A fitted model's guesses for materials that may not exist (not calculations).

monoclinic Al1 Ge1 In1 Mg1 O6 (P21)
functional: ML-r2SCAN
net magnetic moment μ: 0.00 μB/atom

YCr3(BO3)4 (R32)
functional: ML-r²SCAN+U shifted to the HSE06 gap
refractive index n in the crystallographic c direction at λ = 589 nm: 1.9

Ca3Au2Sn2 (C2/m)
functional: ML-r2SCAN
elastic tensor component C33: 80 GPa

orthorhombic Ag3 Al2 Ca1 (Cmmm)
functional: ML-r2SCAN
elastic tensor component C12: 48 GPa

tetragonal Al1 Sn4 Zr5 (P4/mmm)
functional: ML-r2SCAN
elastic tensor component C11: 176 GPa

tetragonal Ag1 Hf1 Pt1 (P4/nmm)
functional: ML-r2SCAN
electronic DOS at the Fermi energy: 0.28 per eV per atom

orthorhombic Ir1 P2 Pd1 (Pmc21)
functional: ML-r2SCAN
CIELAB lightness L*: 73

cubic Hf1 Ni1 Pt1 Ti1 (F-43m)
functional: ML-r2SCAN
volume-specific absorption cross-section σ_abs/V of a small sphere in H₂O (700–1350 nm): 6.8 μm²/μm³